| formula | symmetry | case | functional | result |
|---|---|---|---|---|
| triclinic SrCaB₅O₉Cl·H₂O | P1 | - | ML-r2SCAN | estimated band gap 5.98 eV |
| tetragonal Li₄TeO₅(001) surface | I4/m | from the bulk band edges | ML-r2SCAN | ionization energy 6.06 eV |
| monoclinic tantalum dioxyfluoride | P2₁/c | - | ML-r2SCAN | electronic permittivity by r2SCAN 3.91 |
| monolayer GaTe on TiS2 | - | - | ML-r2SCAN+rVV10 | unrelaxed work of separation 0.24 J/m² |